A fitted model's guesses for possibly hypothetical materials.

1. Ge0.62Ti0.38Ox glass: ML-DFT (r2SCAN) (remark: a learned potential made the glass) formation energy -2.43 eV per atom
2. LaInO3/Ba0.5Sr0.5HfO3 on Sr0.5Pb0.5SnO3(001): an ML model of a dielectric-dependent hybrid + spin-orbit coupling (remark: this method failed a lab check) valence-band offset (LaInO3 minus Ba0.5Sr0.5HfO3) 0.66 eV
3. tetragonal copper zinc germanium sulfide (001)/trigonal selenium (10-10): ML-r²SCAN+rVV10 with HSE06 band edges valence-band offset (Cu2ZnGeS4 minus Se) 0.44 eV
4. Ho8Cr7TeO32 in I222: ML-HSE06, on the structure from r²SCAN+U electronic contribution to the dielectric constant 4.26
5. Ca2Cu15Al2 in R-3m, No. 166: ML-r²SCAN, quasi-harmonic to first order direction-averaged linear expansion coefficient αL(300 K) computed with the r2SCAN functional 15.6 10⁻⁶/K
6. Si3P4 in P-43m, No. 215, Si antisite on the P site (Si(P)): ML-hybrid DFT (HSE06) (remark: further charges may be stable) (+/0) charge transition level above the VBM 0.52 eV
7. Zr2SiIn in P4/mmm, No. 123, (100) facet: ML-DFT (r2SCAN) WF 3.91 eV
8. P42/mnm TaO2(100) on P21/c As2Se3(010): ML-r²SCAN+rVV10 with HSE06 band edges (remark: this method failed a lab check) n-type Schottky barrier 0.96 eV
9. BeSiN2 (beryllium silicon nitride) in I-42d, No. 122, N antisite on the Si site (N(Si)): ML-hybrid DFT (HSE06) (remark: further charges may be stable) (+/0) charge transition level above the VBM 2.67 eV
10. InAl4 in P21/m: ML-DFT (r2SCAN) predicted band gap Eg 0.00 eV
11. AlN (aluminium nitride) in P63mc, No. 186, Hf-on-Al substitution (Hf(Al)): ML-hybrid DFT (HSE06) (remark: further charges may be stable) (0/-) charge transition level above the VBM 5.52 eV
12. Ca3AgAu in Pm-3m, No. 221: ML-DFT (r2SCAN) G 14.6 GPa
13. BaAl2Ge2O8 in P2/m, No. 10: ML-DD-RSH-CAM with spin-orbit coupling predicted band gap Eg 8.43 eV
14. rhombohedral RbLuO2 (0001)/rhombohedral alumina (01-12), fit 3: ML-r²SCAN+rVV10 with HSE06 band edges valence-band offset (RbLuO2 minus Al2O3) 5.61 eV
15. Ge0.48Se0.44As0.08 glass: ML-hybrid DFT (HSE06) (remark: a learned potential made the glass) predicted Eg excluding tail states 1.72 eV
16. Bi2Si3O9 in P63/m, No. 176, Sb-on-O substitution (Sb(O)): ML-r²SCAN with HSE06 band edges (remark: further charges may be stable) (0/-) charge transition level above the VBM 3.19 eV